Estimates, from a fitted model

# ML-estimated fundamental band gap [eV]; ML-estimated CTE [ppm/°C]; ML-estimated highest optical phonon frequency [cm-1]; ML-estimated energy of formation [eV/atom]; ML-estimated melting point [K]
C0.9B0.1I4 2.1, 33.5, 920, 0.33, 387
Rb0.1K0.9CeSe2 2.3, 16.3, 190, -2.0, 1627
Ba<sub>2</sub>YAlTe<sub>5</sub> 1.5, 14.2, 310, -1.5, 1444
RbNi<sub>2</sub>GaO<sub>4</sub> 2.8, 13.0, 720, -1.7, 1682
LiTm2VS6 0.9, 14.1, 430, -1.7, 1393
FeSeO<sub>3</sub> (No. 15) 2.7, 13.4, 830, -1.2, 1017
Ba<sub>0.51</sub>Sr<sub>0.49</sub>SnO<sub>3</sub> (No. 221) 3.5, 9.1, 750, -2.6, 2075
CsLa0.7Pr0.3GeTe4 1.2, 21.9, 240, -1.0, 1127
Cs2In3AgSe6 (C2/c) 1.8, 18.8, 240, -0.9, 1057
Ga<sub>2</sub>SiSnSe<sub>0.2</sub>S<sub>5.8</sub> 2.4, 10.2, 580, -0.77, 1080
Tl<sub>2</sub>InAlS<sub>4</sub> 2.5, 10.8, 470, -0.8, 1062
Ba<sub>2</sub>ZnIn<sub>3</sub>P<sub>5</sub> 1.1, 11.1, 330, -0.70, 1379
Sr<sub>3</sub>ErAlO<sub>6</sub> 5.6, 11.1, 720, -3.4, 2138
InSiTe 1.2, 10.4, 410, -0.27, 969
In<sub>3</sub>AsSe<sub>5</sub>Pt 1.0, 10.6, 240, -0.53, 1114
Al<sub>0.5</sub>Ga<sub>0.5</sub>Sb 1.2, 5.6, 330, -0.25, 1034
Eu<sub>3</sub>Se<sub>4</sub>O<sub>12</sub>F (No. 173) 3.0, 14.7, 840, -2.1, 1145
Sn<sub>0.15</sub>Ba<sub>1.574</sub>H<sub>2.447</sub>Cl 2.9, 20.2, 1100, -1.3, 1040
Ni<sub>2</sub>AsBrO<sub>4</sub> (No. 11) 3.3, 13.1, 830, -1.3, 1463
K<sub>2</sub>Au<sub>4</sub>Se<sub>3</sub> 2.0, 35.4, 240, -0.48, 856
Ga<sub>2</sub>Ge<sub>0.5</sub>As<sub>0.5</sub>Se<sub>3</sub> 2.0, 9.6, 300, -0.65, 1189
Tl3PdI0.5Br4.5 1.5, 33.1, 210, -0.73, 603
Zn<sub>0.84</sub>Mn<sub>0.16</sub>SnO<sub>3</sub> 3.1, 7.8, 710, -1.9, 1711
Cd<sub>2</sub>SbCoO<sub>6</sub> 2.0, 9.8, 690, -1.5, 1612